According to ML-r2SCAN meta-GGA, La2Pd3Ga4 [No. 160] has an interband ε2 (1.25 eV) of 29.6. According to ML-r2SCAN meta-GGA, ZrTi6Al5Rh2 [No. 47] has a states at Fermi level of 0.65 per eV per atom. At the ML-r2SCAN meta-GGA level, MnNi2Sn3 [No. 65] shows an interband ε2 (5 eV) of 10.0. According to ML-r2SCAN meta-GGA, KYGeH6 [C2/m] (at 300 K) has a median free path (heat carriers) of 12.8 nm. According to ML-r²SCAN+rVV10, the Pm-3m LaSn3(110)/Im-3m Fe(100) interface has a contact potential of 0.21 eV. At the ML-r2SCAN meta-GGA level, ZrGa2Fe10Sn [No. 225] shows an interband ε2 (0.75 eV) of 53. At the ML-r²SCAN+rVV10 level, AuSbTe4 [C2/m] shows a resistivity times mean free path of 12.5 ×10⁻¹⁶ Ω m². At the ML-r²SCAN+rVV10 level, C28H16Cu2F8P2O10 [No. 2] shows a universal anisotropy index of 4.9.